This document contains no calculations or measurements, only machine-learned estimates of what each named method would give. Some random noise has been added.

The predicted binding energy for neutral pair from neutral constituents (positive means attraction) for Pd on Ge's site next to interstitial Mn in zinc-blende SiGe (F-43m, an ordered alloy), using ML-estimated HSE06, is about 1.9 eV.
Result for the Sc-Mn pair (Sc_Si–Mn_Si) in silicon, ML-estimated HSE06 level, E_bind for neutral pair from neutral constituents (isolated defects minus complex): about 2.12 eV.
The predicted minimum segregation energy (interface minus semiconductor interior, at the most favourable site) for the a-Hf₀.₆Mg₀.₄O₁.₆/Si(001) heterointerface hosting C at an interstitial site (remark: an idealized interface; a learned potential made the glass), using ML-estimated r2SCAN, is -1.5 eV.
The ML-estimated r2SCAN result for the energy of segregation (dopant at the optimal interface site minus dopant in the semiconductor) of interstitial H at the interface that Si(111) forms with La (remark: an idealized interface) is about -2.2 eV.
Note that the ML-estimated r2SCAN+rVV10 work of separation after relaxation for the Pd(001)/corundum-structured Al₂O₃(11-20) interface with 9.8e14 atoms/cm² of F (remark: this method failed a lab check: a work of adhesion's change between two substrates) is 2.8 J/m^2.
Note on the TiSi (FeB type)/SiGe(001) heterointerface hosting interstitial Sc (remark: an idealized interface): segregation energy per dopant atom with ML-estimated r2SCAN is -2.64 eV.
Here the relaxed work of separation (impurity left on the energetically preferred surface) for the Cu₃Au(111)/Co-terminated CoSi(111) stack with Cl at an areal density of 13.1 nm^-2 between the layers (remark: this method has passed no lab check, and failed one on pairs that react) is given by ML-estimated r2SCAN+rVV10 as 1.64 J/m^2.
Checked the ML-estimated r2SCAN relaxed film-substrate work of separation for a film of Pb(111) on Al-terminated Ti₂AlC(0001) with H impurities at 1.1e15 cm⁻² at the interface (remark: not checked against measurements) and got about 0.5 J/m^2.
Going by ML-estimated r2SCAN, the work of separation after relaxation for Co(0001)/Pt-terminated PtCoO₂(0001) with C at a coverage of 0.33 ML between film and substrate (remark: not checked against measurements) should be about 4.87 J/m^2.
For a system consisting of In on Sr's site next to interstitial Zn in tetragonal SrTiO3 (I4/mcm), the ML-estimated HSE06 E_b for neutral pair from neutral constituents (energy released on pairing) is about 3.0 eV.
The short answer is that the ML-estimated HSE06 pair binding energy (neutral defects, positive = bound) for the (Cr_Si + Ca_Si) complex in diamond cubic Si (Fd-3m) is 2.5 eV.
The short answer is that the ML-estimated r2SCAN interface segregation energy (referenced to the dopant inside the semiconductor, negative if the best interface site attracts it) for the Zn interstitial at the interface between a-HfO₂ and Ge(001) (remark: an idealized interface; a learned potential made the glass) is -2.7 eV.
For substitutional In on the Ge site sitting between the VB film and the Ge(001) surface (remark: an idealized interface), we find the ML-estimated r2SCAN dopant segregation energy (best interface site relative to the semiconductor interior, negative if the interface is preferred) to be -1.2 eV.
Property: pair binding energy (neutral pair from neutral constituents, positive = bound); system: Bi on Ge's site next to Zr on Ge's site in zinc-blende SiGe (F-43m, an ordered alloy); ML-estimated HSE06 value: 0.71 eV.
This section concerns substitutional C on the Ge site at the buried interface of Gd₃Si₅-covered Ge(111) (remark: an idealized interface), whose bulk-to-interface transfer energy (dopant energy at the best interface site minus that in the semiconductor) in ML-estimated r2SCAN is about -0.34 eV.
The predicted interfacial dopant segregation energy for Zn on the Si sublattice at the interface between HfNi₂Si₂ and Si(111) (remark: an idealized interface), using ML-estimated r2SCAN, is -1.51 eV.
